Estimated by a model fitted to DFT

When I4/m Nb5Se4(110) on P213 RhSi(110) is calculated with estimated r2SCAN+rVV10, the work of separation is 1.3 J m-2.
When P6_3/mmc chromium aluminum carbide (0001) deposited on R-3m NaTlO2(10-14) is calculated with estimated r2SCAN+rVV10 (remark: this method failed a lab check: work of separation), the work of separation is 3.8 J m-2.
When R-3m HgIn(01-12) deposited on P4_2/nmc zirconia(101) is calculated with estimated r2SCAN+rVV10 (remark: this method failed a lab check: work of separation), the work of separation is 0.5 J m-2.
We ran estimated r2SCAN+rVV10 on Pmmn TaNi3(010) deposited on P6/mmm NbAu2(10-10) and found that its work of separation is 5.5 J m-2.
We ran estimated r2SCAN+rVV10 on Fm-3m yttrium dihydride (111) deposited on P6_3/mmc AuSn(0001) and found that its work of separation is 2 J m-2.
We ran estimated r2SCAN+rVV10 on P6_3/mmc zinc(0001) deposited on Pm-3m ZrRh3(100) and found that its work of separation is 3.8 J m-2.
When P6/mmm YCu5(0001) deposited on R-3 zinc metatitanate (0001) is calculated with estimated r2SCAN+rVV10 (remark: this method failed a lab check: work of separation), the work of separation is 2.5 J m-2.
When Fm-3m Pd(110) on P63mc ZnS(0001)B is calculated with estimated r2SCAN+rVV10 (remark: this method failed a lab check: work of separation), the work of separation is 1.7 J m-2.
We ran estimated r2SCAN+rVV10 on P63/mmc K3As(10-10) on Pmc21 ScAlN2(100) [wurtzite (11-20)] and found that its work of separation is 0.8 J m-2.
When P6_3/mmc Ti2InN(0001) deposited on P4/nmm SrTiN2(001) is calculated with estimated r2SCAN+rVV10 (remark: this method failed a lab check: work of separation), the work of separation is 0.9 J m-2.
We ran estimated r2SCAN+rVV10 on Im-3m vanadium(110) deposited on P2_12_12_1 ZnO2H2(001) (remark: this method failed a lab check: work of separation) and found that its work of separation is 2.6 J m-2.
We ran estimated r2SCAN+rVV10 on Cmcm chromium monoboride (111) deposited on P4/nmm praseodymium oxychloride (001) (remark: this method failed a lab check: work of separation) and found that its work of separation is 0.5 J m-2.
When P6/mmm SrAg5(10-10) on P63/mmc Sm(0001) is calculated with estimated r2SCAN+rVV10, the work of separation is 2.1 J m-2.
When Cmcm CaAg(001) on Pmmm KAuO2(010) is calculated with estimated r2SCAN+rVV10 (remark: this method failed a lab check: work of separation), the work of separation is 0.8 J m-2.
We ran estimated r2SCAN+rVV10 on Fd-3m carbon(110) deposited on Immm K2PtS2(001) and found that its work of separation is 0.6 J m-2.
When Pa-3 PdAs2(100) on Fm-3m TbTe(100) is calculated with estimated r2SCAN+rVV10, the work of separation is 1.5 J m-2.
We ran estimated r2SCAN+rVV10 on P42/mnm TaO2(100) on P63mc MoN(11-20) and found that its work of separation is 2.6 J m-2.
When Cmce KO(010) on Fm-3m K2O(110) is calculated with estimated r2SCAN+rVV10, the work of separation is 0.6 J m-2.
When Cmc2_1 tungsten diphosphide (021) deposited on I4/mmm hafnium dihydride (112) is calculated with estimated r2SCAN+rVV10, the work of separation is 2.7 J m-2.
When P6_3/mmc terbium(10-11) deposited on Fm-3m dysprosium dihydride (111) is calculated with estimated r2SCAN+rVV10, the work of separation is 1.6 J m-2.
When Fm-3m thorium monoselenide (100) deposited on P6_3mc copper(I) iodide (10-10) is calculated with estimated r2SCAN+rVV10 (remark: this method failed a lab check: work of separation), the work of separation is 0.5 J m-2.
When P6_3/mmc ruthenium(0001) deposited on I4/mmm Sr4P2O(001) is calculated with estimated r2SCAN+rVV10 (remark: this method failed a lab check: work of separation), the work of separation is 1.6 J m-2.
We ran estimated r2SCAN+rVV10 on Pmmn ruthenium diboride (110) deposited on P-3m1 tantalum hemicarbide (0001) and found that its work of separation is 5.8 J m-2.
We ran estimated r2SCAN+rVV10 on P6_3/mmc Ti2InN(0001) deposited on P-3m1 lanthanum oxyselenide (0001) (remark: this method failed a lab check: work of separation) and found that its work of separation is 1.9 J m-2.